Estimated by a model fitted to DFT

{"compound": "Fm-3m YP(100)/Fm-3m K2SiF6(111)", "method": "ML-predicted r2SCAN+rVV10", "remark": "this method failed a lab check: work of separation", "work of separation [J/m²]": 0.21}
{"compound": "Pm-3m YPd3(111)/R-3c Ga2O3(0001)", "method": "ML-predicted r2SCAN+rVV10", "remark": "this method failed a lab check: work of separation", "work of separation [J/m²]": 2}
{"compound": "Pm-3m Ni3Si(111) on Fm-3m Ni(100)", "method": "ML-predicted r2SCAN+rVV10", "work of separation [J/m²]": 4.5}
{"compound": "P63/mcm Y5Si3(10-10)/Im-3m Li(100)", "method": "ML-predicted r2SCAN+rVV10", "work of separation [J/m²]": 1.5}
{"compound": "Cmcm NbB(111)/I-42d AgAlS2(101)", "method": "ML-predicted r2SCAN+rVV10", "remark": "this method failed a lab check: work of separation", "work of separation [J/m²]": 1.79}
{"compound": "Fm-3m MgO(100) on Cmc21 Ag2GeS3(110)", "method": "ML-predicted r2SCAN+rVV10", "work of separation [J/m²]": 0.58}
{"compound": "P6/mmm LaZn5(11-21)/Pbam Ca2SnO4(010)", "method": "ML-predicted r2SCAN+rVV10", "remark": "this method failed a lab check: work of separation", "work of separation [J/m²]": 1.96}
{"compound": "P6/mmm NbAu2(11-20)/Fm-3m NaI(110)", "method": "ML-predicted r2SCAN+rVV10", "remark": "this method failed a lab check: work of separation", "work of separation [J/m²]": 0.73}